Properties predicted by machine learning for possibly hypothetical materials:

compound & functional & remark & formation energy [eV/atom] \\
\hline
non-crystalline Si-H-N-O (26 at.% H, 10 at.% N and 4 at.% O, balance Si, density 1.809 g/cm³) & ML-r²SCAN+rVV10 & a learned potential made the glass & -0.1 \\
amorphous Ta70Hf18Sc12 oxide & ML-r²SCAN+rVV10 & a learned potential made the glass & -3.2 \\
non-crystalline Se-Sb-As-S (17 at.% Sb, 12 at.% As and 12 at.% S, balance Se) & ML-r²SCAN+rVV10 & a learned potential made the glass & -0.1 \\
amorphous Te44La42Hf14 oxide & ML-r²SCAN+rVV10 & a learned potential made the glass & -2.6 \\